Surrogate-model predictions

Task: estimate the estimated r²SCAN+rVV10 result for a film of cubic LuIr2 (100) on rhombohedral magnesium titanate (01-12) (remark: this method failed a lab check: work of separation).
Answer: separation work 2.35 J/m2

Q: What does estimated r²SCAN+rVV10 give for Fm-3m LuS(100) on Pm-3m ThRh3(100)?
A: The separation work is 3.28 J/m2.

Task: estimate the estimated r²SCAN+rVV10 result for P4132 Nb3Al2C(110) on Pm-3m Pd3Sn(110).
Answer: separation work 4.33 J/m2

Q: What does estimated r²SCAN+rVV10 give for a film of cubic copper (110) on cubic ScNiSb (110) (remark: this method failed a lab check: work of separation)?
A: The separation work is 2.65 J/m2.

Task: estimate the estimated r²SCAN+rVV10 result for a film of cubic Sc3InN (100) on cubic Co2FeGa (100).
Answer: separation work 3.64 J/m2

Q: What does estimated r²SCAN+rVV10 give for a film of tetragonal magnesium fluoride (110) on orthorhombic Ag2GeS3 (010)?
A: The separation work is 0.59 J/m2.

Task: estimate the estimated r²SCAN+rVV10 result for Fm-3m AcH2(111) on Fd-3m Bi2Ir2O7(111).
Answer: separation work 3.81 J/m2

Q: What does estimated r²SCAN+rVV10 give for a film of cubic PrMg (100) on cubic LaZn (111)?
A: The separation work is 1.93 J/m2.

Q: What does estimated r²SCAN+rVV10 give for a film of cubic copper disulfide (100) on orthorhombic LaOS (201) (remark: this method failed a lab check: work of separation)?
A: The separation work is 0.6 J/m2.

Q: What does estimated r²SCAN+rVV10 give for a film of orthorhombic diniobium carbide (100) on cubic HfIr3 (100)?
A: The separation work is 4.71 J/m2.

Task: estimate the estimated r²SCAN+rVV10 result for Fd-3m LaRh2(100) on Fd-3m MgSc2S4(100) (remark: this method failed a lab check: work of separation).
Answer: separation work 1.97 J/m2

Q: What does estimated r²SCAN+rVV10 give for a film of cubic LaRu2 (110) on cubic gallium arsenide (100) (remark: this method failed a lab check: work of separation)?
A: The separation work is 2.46 J/m2.

Task: estimate the estimated r²SCAN+rVV10 result for a film of cubic aluminum (100) on cubic magnesium stannide (111) (remark: this method failed a lab check: work of separation).
Answer: separation work 0.93 J/m2

Q: What does estimated r²SCAN+rVV10 give for a film of orthorhombic strontium pyrotantalate (010) on orthorhombic silicon diselenide (110)?
A: The separation work is 0.25 J/m2.

Task: estimate the estimated r²SCAN+rVV10 result for a film of cubic tin telluride (111) on orthorhombic Ag2BaSnS4 (010).
Answer: separation work 0.39 J/m2

Task: estimate the estimated r²SCAN+rVV10 result for Pbam Y4C5(010) on Fddd TiSi2(010).
Answer: separation work 2.46 J/m2

Task: estimate the estimated r²SCAN+rVV10 result for a CuAu (101) coating on Al-terminated Nb2AlC (0001) (remark: this method has passed no lab check, and failed one on pairs that react).
Answer: ideal work of separation (W_sep) 3.22 J/m2

Task: estimate the estimated r²SCAN+rVV10 result for a film of rhombohedral alumina (01-12) on orthorhombic Ag2BaSnS4 (001).
Answer: separation work 0.71 J/m2

Q: What does estimated r²SCAN+rVV10 give for a film of cubic LaMg (110) on tetragonal zinc silicon arsenide (110) (remark: this method failed a lab check: work of separation)?
A: The separation work is 2.15 J/m2.

Task: estimate the estimated r²SCAN+rVV10 result for a film of tetragonal Ca4As2O (101) on trigonal CaMg2Bi2 (0001).
Answer: separation work 1.15 J/m2

Task: estimate the estimated r²SCAN+rVV10 result for a film of cubic zirconium dodecaboride (111) on trigonal dititanium oxide (0001).
Answer: separation work 8.64 J/m2

Q: What does estimated r²SCAN+rVV10 give for a film of cubic ruthenium aluminide (100) on hexagonal SrAg5 (10-10)?
A: The separation work is 2.72 J/m2.

Task: estimate the estimated r²SCAN+rVV10 result for Fm-3m Rb2O(111) on P63/mmc MoS2(0001).
Answer: separation work 0.43 J/m2

Q: What does estimated r²SCAN+rVV10 give for a film of orthorhombic aluminum tantalate (010) on tetragonal Ca4As2O (001)?
A: The separation work is 1.8 J/m2.